Estimates from a network trained on simulations for materials that may not exist (not simulated directly)

ML-r²SCAN predicts that NiPbB2O6 (P-1, no. 2) has a r2SCAN-calculated ε_inf of 4.7.

ML-r²SCAN predicts that Zr2N (zirconium nitride) (I4_1/amd, no. 141) has a bulk resistivity at room temperature of 47 uOhm cm.

ML-r2SCAN+U gives the (1 1 0) surface of AlMoO3 (aluminum molybdenum oxide) (C2/c, no. 15) a surface formation energy of 1.5 J/m^2.

ML-r2SCAN+rVV10 with HSE06 band edges predicts that face-centered cubic Al(110)/tetragonal AcOBr(001), coincidence cell 2 (remark: this method failed a lab check) has an electron barrier height of 1.4 eV.

ML-r2SCAN+rVV10 gives the (1 1 0) surface of Cs3AlSb2 (cesium aluminum antimonide) (Ibam, no. 72) a surface formation energy of 0.2 J/m^2.

ML-r2SCAN+rVV10 with HSE06 band edges predicts that rhombohedral Sb(0001)/orthorhombic AlTaO4(010) (remark: this method failed a lab check) has an electron barrier height of 2.0 eV.

ML-r2SCAN+rVV10 gives stannite-type Cu2CdSnTe4(101) grown on tetragonal Ta2Ni(101) (remark: this method failed a lab check) a work of separation W_sep of 3.0 J/m^2.

ML-HSE06 predicts that Au3Si13 (P1) has a predicted band gap of 0.1 eV.

ML-r2SCAN+U predicts that AlRhTaO6 (aluminum rhodium tantalum oxide) (P4_2nm, no. 102) (at 300 kelvin) has a lattice thermal conductivity κ_pure of isotopically pure material of 13 W/(m K).

ML-r2SCAN+rVV10 gives SmCrO4Br (C2/m) (remark: 4f levels left out) a predicted band gap of 1.0 eV.

ML-HSE06 predicts that Ba8Bi5Te (barium bismuth telluride) (I-4, no. 82) has a predicted band gap of 0.0 eV.

ML-r²SCAN predicts that Mg3NaBaKO5 (P-1, no. 2) has an electronic dielectric constant of 3.0.

ML-r2SCAN with HSE06 band edges predicts that YRh5 on GaN(000-1) (remark: this method failed a lab check) has an electron barrier height of 0.7 eV.

ML-r²SCAN gives YNi2B2 (I4/mmm) a predicted band gap of 0.0 eV.

ML-r2SCAN+rVV10 predicts that Ta2B(101) (CuAl2 type) covered by TiAl(101) (remark: this method failed a lab check) has a work of separation W_sep of 4.1 J/m^2.

ML-r2SCAN+rVV10 gives bilayer TcCl3 (remark: this method failed a lab check) an ideal work of separation of 0.23 J/m^2.

ML-r2SCAN+rVV10 predicts that LiTaO3(10−10) (lithium niobate type) covered by Sb(0001) (remark: this method failed a lab check) has a work of separation W_sep of 0.3 J/m^2.

ML-r2SCAN+rVV10 gives ordered Cs2Te1.5Se0.5S (P-1, no. 2) an incompressibility of 16 GPa.

ML-r²SCAN predicts that an isolated Si solute atom in Zr (P6_3/mmc, no. 194) has an enthalpy of solution from the pure element of -1.0 eV.

ML-PBEsol predicts that the (1 0 3) surface of intermetallic Mg11In12PdPt2 (I-42m, no. 121) has a surface formation energy of 0.7 J/m^2.

ML-r²SCAN predicts that CaZn3O4 (calcium zinc oxide) (Cmmm, no. 65) (at 300 kelvin) has a lattice thermal conductivity κ_pure of isotopically pure material of 4 W/(m K).

ML-r²SCAN gives La3Ga5NbO14 (C2) an E_f of -2.7 eV per atom.

ML-r²SCAN gives the (10-12) surface of Y7TiIr16O48 (P63/mmc) a work function Φ of 5.5 eV.

ML-r²SCAN gives Mg5Co2Ti7N14 (magnesium cobalt titanium nitride) (C2/m, no. 12) an incompressibility of 222 GPa.

ML-r2SCAN, quasi-harmonic to first order predicts that Ca6Cu3Sn2Ge (calcium copper tin germanide) (P4_2/mnm, no. 136) has a mean linear thermal expansion coefficient at 300 K from r2SCAN of 18 10⁻⁶/K.

ML-r2SCAN+rVV10 with HSE06 band edges gives Pm-3m NbRh3(110) on Pnma GdGaO3(100) (remark: this method failed a lab check; 4f levels left out) an electron barrier height of 2.3 eV.

ML-r²SCAN predicts that FeMnYSrO6 (R3, no. 146) has an elastic shear modulus of 93 GPa.

an ML model of the study of adsorption in HSE06 (starting from r2SCAN's structures) predicts that the (0 1 0) surface of SnCdRb2Se2S2 (Pc, no. 7) has a HSE06 ΔE_ads(N) of 2.5 eV.

ML-r2SCAN+rVV10 gives ZrTa7Sn2Se2 (Pmmn) an incompressibility of 93 GPa.

ML-r2SCAN+rVV10 predicts that Cd2ThS4 (cadmium thorium sulfide) (Pbam, no. 55) has a predicted band gap of 2.2 eV.

ML-HSE06 with spin-orbit coupling where it matters, averaged at 300 K, over all directions gives Si2Ag2HgTeS6 (Cm, no. 8) a direction-averaged hole mass from HSE06 of 1.2 m_e.

ML-HSE06 predicts that the (102) surface of NaGa5S8 (P-4) (from the bulk band edges) has a VBM depth below vacuum of 7.0 eV.